Learned estimates of DFT results for possibly hypothetical materials (not first-principles results).

Calculations on YIr (P21/m) with ML-r2SCAN yield a mean interband ε2 from 800 to 2500 nm of 39.2. Calculations on Mg2Pt4SnSi (Amm2) with ML-r2SCAN yield a mean interband ε2 from 800 to 2500 nm of 27.2. Calculations on InCuBaGe<sub>2</sub> (I-4m2) with ML-r2SCAN yield a mean interband ε2 from 800 to 2500 nm of 25.9. With ML-r2SCAN, we obtain for Rh<sub>2</sub>TiMg (Fm-3m) a mean interband ε2 from 800 to 2500 nm of 52.0. With ML-r2SCAN+rVV10, we obtain for Ca<sub>3</sub>Cu<sub>2</sub>Bi<sub>4</sub>Sb<sub>4</sub>Rh<sub>4</sub> (P3m1) a mean interband ε2 from 800 to 2500 nm of 26.8. With ML-r2SCAN, we obtain for La6Hf2AlSi2NiC2 (R3m) a mean interband ε2 from 800 to 2500 nm of 28.4. Calculations on Al<sub>4</sub>Rh<sub>5</sub>La<sub>2</sub> (Fmmm) with ML-r2SCAN yield a mean interband ε2 from 800 to 2500 nm of 38.7. With ML-r2SCAN, we obtain for PtSc6Se3F2 (C2/m) a mean interband ε2 from 800 to 2500 nm of 22.0. Calculations on Al<sub>4</sub>GaAg<sub>8</sub> (Amm2) with ML-r2SCAN yield a mean interband ε2 from 800 to 2500 nm of 49.6. Calculations on Ga<sub>2</sub>ZnCuSr<sub>2</sub> (Ibam) with ML-r2SCAN yield a mean interband ε2 from 800 to 2500 nm of 23.1. Calculations on MgWSb (P4/nmm) with ML-r2SCAN yield a mean interband ε2 from 800 to 2500 nm of 5.9. With ML-r2SCAN, we obtain for Sn<sub>2</sub>CuTi (P4/nmm) a mean interband ε2 from 800 to 2500 nm of 30.4. Calculations on La8AuSc2 (C2/m) with ML-r2SCAN yield a mean interband ε2 from 800 to 2500 nm of 56.0. Calculations on Sc4AlSnC2 (P-6m2) with ML-r2SCAN yield a mean interband ε2 from 800 to 2500 nm of 18.0. With ML-r2SCAN, we obtain for FePdP6 (C2/m) a mean interband ε2 from 800 to 2500 nm of 5.0. Calculations on ZnRh<sub>5</sub>Sc<sub>4</sub> (P4/mmm) with ML-r2SCAN yield a mean interband ε2 from 800 to 2500 nm of 43.4. Calculations on Ru<sub>5</sub>Tc<sub>2</sub>AlZrMg (P2/c) with ML-r2SCAN yield a mean interband ε2 from 800 to 2500 nm of 41.1. With ML-r2SCAN+rVV10, we obtain for In2Zr3Te6 (C2/m) a mean interband ε2 from 800 to 2500 nm of 9.9. Calculations on Al9Zn3Ga3FeRh16 (Fm-3m) with ML-r2SCAN yield a mean interband ε2 from 800 to 2500 nm of 26.4. Calculations on ZnNi<sub>6</sub>Nb (P-6m2) with ML-r2SCAN yield a mean interband ε2 from 800 to 2500 nm of 57.1. With ML-r2SCAN, we obtain for Cu<sub>7</sub>V<sub>3</sub> (C2/m) a mean interband ε2 from 800 to 2500 nm of 41.0. Calculations on Sc2Ga3Al4Ge (P-4m2) with ML-r2SCAN yield a mean interband ε2 from 800 to 2500 nm of 53.0. Calculations on SnYAu<sub>4</sub>Mn<sub>2</sub> (R-3m) with ML-r2SCAN yield a mean interband ε2 from 800 to 2500 nm of 47.5. Calculations on CaLa10HgSe12 (C2/m) with ML-r2SCAN yield a mean interband ε2 from 800 to 2500 nm of 13.1. With ML-r2SCAN, we obtain for Ir<sub>3</sub>In (Pm-3m) a mean interband ε2 from 800 to 2500 nm of 61.0. Calculations on Ga<sub>3</sub>Sr<sub>2</sub>Si<sub>4</sub> (Ibam) with ML-r2SCAN yield a mean interband ε2 from 800 to 2500 nm of 32.6. Calculations on Zn<sub>11</sub>AuMg (C2/m) with ML-r2SCAN yield a mean interband ε2 from 800 to 2500 nm of 75.1. Calculations on Rh<sub>4</sub>CoFe<sub>3</sub> (Im-3m) with ML-r2SCAN yield a mean interband ε2 from 800 to 2500 nm of 22.4. With ML-r2SCAN, we obtain for MnSbPd2Rh4 (Cmcm) a mean interband ε2 from 800 to 2500 nm of 53.7. With ML-r2SCAN, we obtain for HfTaSi2As2 (P4mm) a mean interband ε2 from 800 to 2500 nm of 18.1. Calculations on As<sub>2</sub>Sb<sub>3</sub> (I4<sub>1</sub>/amd) with ML-r2SCAN yield a mean interband ε2 from 800 to 2500 nm of 72.3. With ML-r2SCAN, we obtain for Rh<sub>6</sub>MoZn<sub>5</sub> (Immm) a mean interband ε2 from 800 to 2500 nm of 39.4.